Within ML-r2SCAN+SOC, Ba3CaTe4Pb8S8 (P21/m) is found to have a valence-band spin-splitting strength α_v of 0.000 eV Å.
Sr10In18Ga12Fe5 (C2/m) was studied in ML-r²SCAN, where its reflectance at 633 nm equals 61 %.
Zn3RhEr4 (Pmm2, No. 25) was studied in ML-r²SCAN, where its lowest plasmon frequency equals 13 eV.
Within ML-r²SCAN, PdOs6ReAlMg3 (P4/mbm, No. 127) is found to have an atomisation energy per atom of 5.7 eV/atom.
NpNa4O5 (I4/m, No. 87) was studied in ML-HSE06, where its energy gain of the FM state over the most stable alternative spin configuration equals -4 meV per magnetic atom.
PdBa4O6 (Ccc2, No. 37) was studied in ML-r²SCAN, where its Frohlich constant for electrons equals 5.
Within ML-r²SCAN, PaNbNi2Ge4 (P4mm) is found to have a DOS at the Fermi level of 0.50 per eV per atom.
Sr3TiZr2O9 (C2) was studied in ML-r2SCAN+U, where its estimated hydrostatic deformation potential of the gap (dE_g/dlnV) equals -3.1 eV.
Er3ONTe2 (Pnma, No. 62) was studied in ML-r²SCAN, where its B/G equals 1.9.
Mg4MnAl (C2/m, No. 12) was studied in ML-r²SCAN (remark: probably metallic, and in good metals electrons carry most of the heat), where its minimum lattice thermal conductivity κ_min equals 1.0 W/m·K.
Within ML-r²SCAN, GaPdHf4 (I422, No. 97) is found to have a Re(ε) at 633 nm of -7.
Within ML-r²SCAN, Ba3Sc4O9 (R3) is found to have a phonon free energy at 298 K of 21 meV atom⁻¹.
C16H24N2NiO14Se2 (P-1, No. 2) was studied in ML-r2SCAN+rVV10, where its valence-band density-of-states effective mass equals 7 mₑ.
Nb2Ag2P2S11 (Pnma, No. 62) was studied in ML-r2SCAN+rVV10, where its electron DOS effective mass equals 4 mₑ.
Within ML-r²SCAN, Mn5Fe4CuSi4C2 (Imm2) is found to have an average sound velocity of 4.0 km/s.
MnY2Li2S5 (C2/m, No. 12) was studied in ML-r²SCAN, where its energy gain of the FM state over the most stable alternative spin configuration equals -12 meV per magnetic atom.